Machine-learning estimates, not calculations

| Formula | Space group | Case | Method | Remark | Result |
|---|---|---|---|---|---|
| monoclinic HfO2 | - | B on Hf's site next to P on O's site | ML-HSE06 | shallow levels aren't counted | +2/-2 level relative to the VBM 3.07 eV |
| alpha-Al2O3 | R-3c | complex of Cd replacing an Al atom and Fe at an Al site | surrogate HSE06 | - | equilibrium binding energy at the valence band's top -0.2 eV |
| germanium | - | first-neighbour pair formed by Mo at a site normally held by Ge and Pt substituting for Ge | surrogate HSE06 | - | binding energy (positive if they attract) (between neutral defects) 1.27 eV |
| SiC | F-43m | vacancy-mediated iron diffusion, 3C, on Si's site, paired with a vacancy of Si, charge +1 | estimated r2SCAN | - | migration enthalpy 5.34 eV |